Estimated by a model fitted to DFT

| compound | symmetry | case | theory | result |
|---|---|---|---|---|
| β-Si3N4 | - | Mg_Si-Zn_Si complex | ML-HSE06 | binding energy of the -1 complex 0.72 eV |
| α-Al2O3 | R-3c | B_Al-Ti_Al pair | ML-estimated HSE06 | binding energy (attraction positive) for B_Al(-2) + Ti_Al(-1) → B_Al–Ti_Al(-3) 0.2 eV |